Estimates from a network trained on simulations (not simulated directly).

| Compound | Symmetry | Method | Remark | Result |
|---|---|---|---|---|
| CaGa2O4 | Fd-3m | ML-GW (G0W0 from r2SCAN) | - | predicted band gap 5.15 eV |
| monoclinic In2WO7 | C2/c, No. 15 | ML-r2SCAN | - | r2SCAN high-frequency relative permittivity 4.65 |
| amorphous Al97Ge3 oxide | - | ML-r2SCAN | a learned potential made the glass | static dielectric constant 8.6 |
| orthorhombic FeCoAl4 | F222, No. 22 | ML-r2SCAN | - | shear modulus of elasticity 70 GPa |